Estimates for ideal, clean interfaces

According to ML-predicted r2SCAN+rVV10, ScF3(110) on Na2O(110) has a work per unit area to separate the interface into two free surfaces of 2.42 J m⁻². According to ML-predicted r2SCAN+rVV10, NbIr3(110) on MnGa(001) has a work per unit area to separate the interface into two free surfaces of 5.29 J m⁻². At the ML-predicted r2SCAN+rVV10 level, LiGa(111) on cubic CuI(111)B (remark: this method failed a lab check: work of separation) shows a work per unit area to separate the interface into two free surfaces of 0.79 J m⁻². At the ML-predicted r2SCAN+rVV10 level, TiB2(0001) on TbMg(111) shows a work per unit area to separate the interface into two free surfaces of 4.21 J m⁻². According to ML-predicted r2SCAN+rVV10, Sn(101) on LaGa2(10-11) has a work per unit area to separate the interface into two free surfaces of 1.6 J m⁻². According to ML-predicted r2SCAN+rVV10, ScGe2(010) on tetragonal YSi2(103) has a work per unit area to separate the interface into two free surfaces of 1.88 J m⁻². At the ML-predicted r2SCAN+rVV10 level, InAs(110) on BaBiO3(111) shows a work per unit area to separate the interface into two free surfaces of 1.39 J m⁻². At the ML-predicted r2SCAN+rVV10 level, C2/m As2Te3(201) on F-43m GaSb(110) shows a work per unit area to separate the interface into two free surfaces of 0.28 J m⁻². At the ML-predicted r2SCAN+rVV10 level, V3Sb(100) on Zr(0001) shows a work per unit area to separate the interface into two free surfaces of 3.59 J m⁻². At the ML-predicted r2SCAN+rVV10 level, BiTaO4(100) on ZnO(11-20) shows a work per unit area to separate the interface into two free surfaces of 1.51 J m⁻². According to ML-predicted r2SCAN+rVV10, AlB2(10-11) on Sb2TeSe2(0001) (remark: this method failed a lab check: work of separation) has a work per unit area to separate the interface into two free surfaces of 0.39 J m⁻². According to ML-predicted r2SCAN+rVV10, P4/mbm Mo3B2(201) on P-3m1 Ag2F(01-11) has a work per unit area to separate the interface into two free surfaces of 2.43 J m⁻². According to ML-predicted r2SCAN+rVV10, TiSe(10-10) on TiSb2(101) has a work per unit area to separate the interface into two free surfaces of 1.1 J m⁻². At the ML-predicted r2SCAN+rVV10 level, I-42d CuAlS2(110) on P63/mmc MnTe(10-12) shows a work per unit area to separate the interface into two free surfaces of 0.5 J m⁻². At the ML-predicted r2SCAN+rVV10 level, AlGaN2(010) [wurtzite (10-10)] on K3AuO(110) shows a work per unit area to separate the interface into two free surfaces of 0.61 J m⁻². At the ML-predicted r2SCAN+rVV10 level, Pm-3m MgAu(110) on Fm-3m ScSb(100) shows a work per unit area to separate the interface into two free surfaces of 1.18 J m⁻². At the ML-predicted r2SCAN+rVV10 level, Mo-terminated SrMoO3(001) covered by Ti(0001) (remark: this method has passed no lab check, and failed one on pairs that react) shows a reversible work per unit area to separate the interface into two free surfaces of 4.1 J m⁻². At the ML-predicted r2SCAN+rVV10 level, ZrRh3(110) on cubic La2O3(110) (remark: this method failed a lab check: work of separation) shows a work per unit area to separate the interface into two free surfaces of 2.27 J m⁻². At the ML-predicted r2SCAN+rVV10 level, TiN(100) on NaMgAs(101) (remark: this method failed a lab check: work of separation) shows a work per unit area to separate the interface into two free surfaces of 0.85 J m⁻². At the ML-predicted r2SCAN+rVV10 level, WN(0001) on Pt6Si5(001) shows a work per unit area to separate the interface into two free surfaces of 4.66 J m⁻². At the ML-predicted r2SCAN+rVV10 level, SrUO4(01-12) on SmSF(001) shows a work per unit area to separate the interface into two free surfaces of 0.56 J m⁻². At the ML-predicted r2SCAN+rVV10 level, Re(0001) on Ag2BaS2(0001) (remark: this method failed a lab check: work of separation) shows a work per unit area to separate the interface into two free surfaces of 1.86 J m⁻². At the ML-predicted r2SCAN+rVV10 level, Ta(110) on Ni2Si(210) (Co2Si structure) (remark: this method has passed no lab check, and failed one on pairs that react) shows a reversible work per unit area to separate the interface into two free surfaces of 4.76 J m⁻². According to ML-predicted r2SCAN+rVV10, Fm-3m CaS(100) on I-4 ZnAl2Se4(100) has a work per unit area to separate the interface into two free surfaces of 0.25 J m⁻². At the ML-predicted r2SCAN+rVV10 level, Fm-3m Cu(111) on Fd-3m Ti2C(110) shows a work per unit area to separate the interface into two free surfaces of 3.53 J m⁻². According to ML-predicted r2SCAN+rVV10, YCo5(10-10) on TbAs(100) has a work per unit area to separate the interface into two free surfaces of 2.53 J m⁻². At the ML-predicted r2SCAN+rVV10 level, Cu2O(110) on Ag3PO4(110) shows a work per unit area to separate the interface into two free surfaces of 1.75 J m⁻². At the ML-predicted r2SCAN+rVV10 level, Nb3B2(110) on Pd16S7(110) shows a work per unit area to separate the interface into two free surfaces of 4.31 J m⁻². At the ML-predicted r2SCAN+rVV10 level, Pm-3m Ni3Si(110) on Im-3m W(110) shows a work per unit area to separate the interface into two free surfaces of 5.2 J m⁻². At the ML-predicted r2SCAN+rVV10 level, HgIn(01-12) on TbMg(100) shows a work per unit area to separate the interface into two free surfaces of 2.39 J m⁻². According to ML-predicted r2SCAN+rVV10, LaInO3(100) on SrZnO2(001) has a work per unit area to separate the interface into two free surfaces of 1.99 J m⁻². At the ML-predicted r2SCAN+rVV10 level, SnF4(001) on NaLuS2(0001) shows a work per unit area to separate the interface into two free surfaces of 0.5 J m⁻².